Surrogate-model predictions

With ML-r2SCAN+rVV10, we obtain for tetragonal Ti5Se4(100) on top of cubic MgAu(110) a work of separation of 0.9 J/m².
With ML-r2SCAN+rVV10, we obtain for tetragonal Ta2Si(211) on top of cubic NaI(100) (remark: this method failed a lab check: work of separation) a work of separation of 0.6 J/m².